The following values are all machine-learning estimates of the named functional's results, rather than calculations or measurements. Some random noise has been added.

Note that the ML-estimated DFT-HSE06 complex binding energy (neutral defects, positive = bound) for the arsenic-titanium pair (As_O–Ti_i) in O4 Si1 Zr1 (I41/amd) is 4.6 eV.
As for the Cu_i defect sitting between the WGe2 (MoSi2 type) film and the Si(111) surface (remark: an idealized interface), the segregation energy per dopant atom with ML-estimated DFT-r2SCAN comes out at -0.81 eV.
For Ag on Ti's site next to interstitial Sc in anatase TiO2 (I41/amd), we find the ML-estimated DFT-HSE06 Eb for neutral defects (positive means attraction) to be 5.73 eV.
The entry for a single selenium atom replacing Si at the interface of Si(001) with an overlayer of HfNi2Si2 (remark: an idealized interface) records the ML-estimated DFT-r2SCAN segregation energy (final minus initial energy as the dopant leaves the semiconductor interior for the best interface site) as -2.1 eV.
Note that the ML-estimated DFT-r2SCAN dopant segregation energy for an interface between MoIr3 (relaxed from COD 1523680) and SiGe(001) containing the Ag_i defect (remark: an idealized interface) is -2.4 eV.
For NiAl(110)/VSi2(11-21) with 1/2 ML of carbon between film and substrate (remark: this method has passed no lab check, and failed one on pairs that react), the ML-estimated r²SCAN+rVV10 relaxed work of adhesion is 2.2 J m⁻².
Modelling an extra tungsten atom between lattice sites at the RhIn/Si(001) interface (remark: an idealized interface) with ML-estimated DFT-r2SCAN, one finds that the interface segregation energy (referenced to the dopant inside the semiconductor, negative if the best interface site attracts it) is about -2.1 eV.
The bulk-to-interface transfer energy (dopant energy at the best interface site minus that in the semiconductor) obtained with ML-estimated DFT-r2SCAN for interstitial silver located at the Ge(110)/IrGe boundary (remark: an idealized interface) is about -2.28 eV.
The ML-estimated DFT-HSE06 prediction for the binding energy E_b (energy cost of separating the pair) for neutral defects of Mg on Ge's site next to Mn on Ge's site in diamond-cubic Ge (Fd-3m) is about 0.2 eV.
